Surrogate-model predictions for known or invented materials (not calculations)

We ran ML-HSE06 hybrid DFT on a Si dopant on a Sn site in tetragonal SnSe2 in I-42d, No. 122 (remark: further charges may be stable) and found that its (+1/0) donor level above the valence band is 0.01 eV.
When orthorhombic MgZnTiTe4 in Imma, No. 74 is calculated with ML-HSE06 with spin-orbit coupling where it matters, over all directions, the electron effective mass m* is 0.37 m₀.